Predictions of a model fitted to DFT for possibly hypothetical materials (not calculations)

amorphous Sb56Ti44 oxide by ML-r2SCAN (remark: a learned potential made the glass) => ε_s 19
Zr (space group P6_3/mmc), dilute Sr impurity by ML-r2SCAN => solution energy relative to the elemental solute 1.9 eV
PtIn2/N-terminated diamond(100) contact by ML-r2SCAN with HSE06 band edges (remark: this method failed a lab check) => n-SBH 3.4 eV
ScRuP (space group Pnma) by ML-r2SCAN => G 98 GPa
non-crystalline tantalum phosphorus silicon oxide (Ta0.9P0.06Si0.04O2.48) by ML-r2SCAN+rVV10 (remark: a learned potential made the glass) => Young modulus 87 GPa
MgPbF6 (magnesium lead fluoride) (space group R-3) by ML-r2SCAN and HSE06 => static dielectric constant κ 5.5
KTa0.75Sb0.25O3/KTa0.5Nb0.5O3 on BiAl0.25Sc0.75O3(001) by an ML model of a dielectric-dependent hybrid + SOC (remark: this method failed a lab check) => conduction-band edge of KTa0.5Nb0.5O3 above that of KTa0.75Sb0.25O3 -0.6 eV
junction between In0.4375Al0.125Ga0.4375As and InAlP (81.25% In), strained to AlAs0.8125P0.1875 (001) by ML-HSE06 + SOC (remark: this method failed a lab check) => valence-band edge of In0.4375Al0.125Ga0.4375As above that of In0.8125Al0.1875P 0.6 eV
LaCsP2S6 (space group P2_1/c) by ML-r2SCAN+rVV10 => isotope-pure κ_ph at room temperature, averaged over directions (BTE, r2SCAN) 0.8 W/mK
ScMg2Au2 intermetallic (space group Pmmn), (111) facet by ML-r2SCAN => electron work function 3.6 eV
LaCoGa2 (space group Cmcm), (113) surface by ML-r2SCAN => electron work function 3.6 eV
junction between SrHf0.5Sn0.5O3 and SrZrO3, strained to SrTiO3 (001) by an ML model of a dielectric-dependent hybrid + SOC (remark: this method failed a lab check) => valence-band edge of SrHf0.5Sn0.5O3 above that of SrZrO3 -0.2 eV